amorphous SiO$_{2}$-PbO-Al$_{2}$O$_{3}$ (22.1 mol% PbO and 5.3 mol% Al$_{2}$O$_{3}$, balance SiO$_{2}$) by ML-r2SCAN+rVV10 (remark: a learned potential made the glass) -> formation energy per atom -2.8 eV/atom